barium hexafluorotitanate (11-20)/AlGaAs2(100) [zincblende (110)] heterojunction, coincidence cell 2 | ML-r2SCAN+rVV10 with HSE06 band edges | valence band offset (BaTiF6 relative to AlGaAs2): -6.10 eV
Na4OI2(001)/boron arsenide (111)B heterojunction | ML-r2SCAN+rVV10 with HSE06 band edges | valence band offset (Na4OI2 relative to BAs): -0.64 eV
zinc metatitanate (0001)/zinc oxide (0001)A heterojunction, coincidence cell 2 | ML-r2SCAN+rVV10 with HSE06 band edges | valence band offset (ZnTiO3 relative to ZnO): -0.89 eV
F-43m CdS(110) on Pnma CaTiO3(001) | ML-r2SCAN+rVV10 with HSE06 band edges | valence band offset (CdS relative to CaTiO3): 1.56 eV
lanthanum phosphide (100)/magnesium oxide (100) heterojunction | ML-r2SCAN+rVV10 with HSE06 band edges | valence band offset (LaP relative to MgO): 2.95 eV
sodium fluoride (100)/tin disulfide (0001) heterojunction, coincidence cell 2 | ML-r2SCAN+rVV10 with HSE06 band edges | valence band offset (NaF relative to SnS2): -1.20 eV
indium monoselenide (0001) [P63/mmc]/AgCd2GaS4(010) heterojunction | ML-r2SCAN+rVV10 with HSE06 band edges | valence band offset (InSe relative to AgCd2GaS4): 0.69 eV
strontium orthotitanate (110)/barium antimonate (11-20) heterojunction, coincidence cell 2 | ML-r2SCAN+rVV10 with HSE06 band edges | valence band offset (Sr2TiO4 relative to BaSb2O6): 1.37 eV
BaAgSb(10-10)/lanthanum phosphide (100) heterojunction, coincidence cell 2 | ML-r2SCAN+rVV10 with HSE06 band edges | valence band offset (BaAgSb relative to LaP): 0.70 eV
R-3m CaCN2(01-12) on F-43m AlAs(100), fit 2 | ML-r2SCAN+rVV10 with HSE06 band edges | valence band offset (CaCN2 relative to AlAs): -2.09 eV
lead selenide (100)/barium stannate (100) heterojunction | ML-r2SCAN+rVV10 with HSE06 band edges | valence band offset (PbSe relative to BaSnO3): 2.60 eV
Fm-3m CsF(100) on P-3m1 TiS2(0001) | ML-r2SCAN+rVV10 with HSE06 band edges | valence band offset (CsF relative to TiS2): -1.26 eV
barium peroxide (001)/cesium bromide (110) heterojunction, coincidence cell 2 | ML-r2SCAN+rVV10 with HSE06 band edges | valence band offset (BaO2 relative to CsBr): 0.77 eV
zinc fluoride (101)/strontium titanate (110) heterojunction | ML-r2SCAN+rVV10 with HSE06 band edges | valence band offset (ZnF2 relative to SrTiO3): -2.01 eV
Fd-3m Si(111) on Pnma SrZnO2(001) | ML-r2SCAN+rVV10 with HSE06 band edges | valence band offset (Si relative to SrZnO2): 2.79 eV
lanthanum oxychloride (001)/germanium(110) heterojunction | ML-r2SCAN+rVV10 with HSE06 band edges | valence band offset (LaOCl relative to Ge): -3.33 eV